Rough figures, taken from calculations and perturbed at random

We ran approximate HSE on the Hf-vacancy pair (HfAl–VAl) in θ-Al2O3 and found that its pair binding energy for neutral pair from neutral constituents (energy released on pairing) is 5.42 eV.

When the Al-N pair (AlHf–NO) in HfO2 in Pca21 is calculated with approximate HSE, the ε(-1/-2) − Ev is 2.16 eV.

When C migration by the interstitial mechanism in InP in F-43m (zinc-blende, charge 0, unpaired electrons: 2) is calculated with approximate r²SCAN (remark: If the spin changes on the way, to 0 unpaired electrons, the barrier in r2SCAN could be as low as 1.05 eV; If the spin changes on the way, to 0 unpaired electrons, the barrier in HSE06 could be as low as 1.12 eV), the migration barrier for 3D diffusion is 1.16 eV.

We ran approximate HSE on C on N's site next to Mg on Ga's site in wurtzite GaN in P63mc (remark: the host may rearrange around C_N(+3)) and found that its pair binding energy for p-type limit, EF = Ev (energy released on pairing) is 3.39 eV.

When Zn on Ga's site next to interstitial H in zinc-blende GaAs in F-43m is calculated with approximate HSE, the pair binding energy for neutral pair from neutral constituents (energy released on pairing) is 2.23 eV.

When the Li-Na pair (LiMg–NaMg) in MgO is calculated with approximate HSE, the pair binding energy for Li_Mg^0 + Na_Mg^-1 → (Li_Mg-Na_Mg)^-1 (energy released on pairing) is 0.59 eV.

We ran approximate HSE on the Ge-vacancy pair (GeSi–VSi) in β-N4Si3 (remark: Ge_Si–v_Si can rearrange into a lower defect; v_Si can rearrange into a lower defect) and found that its pair binding energy for Ge_Si^0 + V_Si^0 → (Ge_Si-V_Si)^0 (energy released on pairing) is 0 eV.

When diffusion of interstitial Ge in AlN (charge state +4) is calculated with approximate HSE (remark: In r2SCAN a form with the displaced host atom further from the guest, or the host further rearranged, lies up to 0.5 eV below the lowest compact form), the migration barrier within the (0 0 1) plane is 2.55 eV.

When a vacancy on the S sublattice (VS) in cubic SZn is calculated with approximate HSE, the ε(0/-1) − Ev is 3.12 eV.

We ran approximate HSE on Ca on La's site next to interstitial H in rhombohedral LaAlO3 in R-3c and found that its pair binding energy for Ca_La^-1 + H_i^+1 → (Ca_La-H_i)^0 (energy released on pairing) is 0.83 eV.

When the Ga-In pair (GaSn–InSn) in rutile O2Sn is calculated with approximate HSE (remark: the host may rearrange around Ga_Sn–In_Sn(0)), the pair binding energy for p-type limit, EF = Ev (energy released on pairing) is 0.21 eV.

We ran approximate HSE on the B-C pair (B_Si–C_i) in 4H-CSi in P63mc and found that its pair binding energy for B_Si^-1 + C_i^+1 → (B_Si-C_i)^0 (energy released on pairing) is 3.15 eV.